{"compound": "B14INO25V6", "space_group": "R3, rhombohedral", "method": "ML-r²SCAN+U", "Poisson ratio (ν)": 0.245}